Formula; Theory; Remark; Density [g/cm³]
non-crystalline Al0.77Ge0.13Ca0.1Ox; ML-r2SCAN+rVV10; a learned potential made the glass; 3.4
a-Ni0.79Ta0.14Co0.04W0.03; ML-r2SCAN; a learned potential made the glass; 11.3
amorphous Sn29In9Te22Se40; ML-r2SCAN+rVV10; a learned potential made the glass; 5.6
non-crystalline hafnium strontium aluminum oxynitride (Hf0.75Sr0.19Al0.06O1.208N0.381); ML-r2SCAN+rVV10; a learned potential made the glass; 8.3
non-crystalline W0.5Si0.28Zr0.22Ox; ML-r2SCAN+rVV10; a learned potential made the glass; 4.6
a-Cu0.53Ti0.2Nb0.15Si0.12; ML-r2SCAN; a learned potential made the glass; 7.2
amorphous Zr66Hf17Ga17 oxide; ML-r2SCAN+rVV10; a learned potential made the glass; 6.2
non-crystalline Zn0.69Pb0.25Si0.06Ox; ML-r2SCAN+rVV10; a learned potential made the glass; 6.4
amorphous Zr59B24Hf17 oxide; ML-r2SCAN+rVV10; a learned potential made the glass; 5.6
non-crystalline In0.35Sn0.31Si0.18Hf0.16Ox; ML-r2SCAN+rVV10; a learned potential made the glass; 6.4
amorphous Fe68Zr12B20; ML-r2SCAN; a learned potential made the glass; 7.2
non-crystalline Ge0.75Se0.15Sb0.1; ML-r2SCAN+rVV10; a learned potential made the glass; 5.2